# A fitted model's guesses for real and hypothetical materials (not simulated directly)

Calculations on Zr and Hf on each other's sites in Zr2HfRh5B2 (P4/mbm) (charge: 0) with ML-r2SCAN meta-GGA yield an antisite pair formation energy (nearby sites) of 0.0 eV. Calculations on Cd and Ca on each other's sites in CaZnCdO3 (Immm) (charge: 0) with ML-r2SCAN meta-GGA yield an antisite pair formation energy (nearby sites) of -0.2 eV.